Estimates, from a fitted model

# ML-estimated unit-cell parameter c [Å]; ML-estimated average atomic volume [Å³ per atom]; ML-estimated elastic modulus [GPa]; ML-estimated rigidity modulus [GPa]
R-3m Rh2.4Ir0.6Tl2Se2 is 14.02 19.59 92 35.0
I4/mmm CeTa2 is 10.31 22.8 74 27.5
I4/mcm CsHI2F12 is 10.37 16.57 17.6 6.9
P6/mmm YbSn6I6 is 12.35 36.2 28.7 10.8
R-3m Sb1.96In0.04Te2Se is 33.75 30.3 49.3 19.5
I4mm NdRu0.8Ni0.2Si3 is 11.46 17.25 170 67
P63/mmc Ca3Al12Te4 is 13.58 23.5 72 28.6
P63/mmc Ba3CeAs3 is 12.66 32.9 55 21.9
P63 Sc3GaBaS7 is 10.08 21.5 90 35.1
R-3m C12Se is 12.08 10.55 124 52
strontium tetrahydroborate (P42/m) is 6.43 10.04 32.6 13.2
I4/mmm PrIn2Rh2 is 9.92 20.7 90 32.4
I4/mmm TmSb2Rh5 is 7.57 16.62 163 61
P6/mmm KIn9Cu2 is 5.89 24.7 54 20.3
P4/mbm Sc2BePt5B2 is 3.155 13.34 205 79
cesium tetrabromopalladate (P4/mmm) is 5.28 41.7 13.3 5.2